Machine-learning estimates for known or invented materials (not simulated directly)

## C8H16Cl2O2Cu (space group No. 3)
ML-r2SCAN+rVV10 results
E(VB) − E(VB−1): 0.008 eV